Values estimated by a neural network for possibly hypothetical materials (not calculations).

Calculations on amorphous C48Si46O6 at 2.287 g/cm³ with ML-r2SCAN+rVV10 (remark: a learned potential made the glass) yield a formation energy per atom (E_form) of 0.10 eV atom⁻¹.
With ML-r2SCAN+rVV10, we obtain for Cl6CoNpRb [F222] an effective mass of holes of 23.4 mₑ.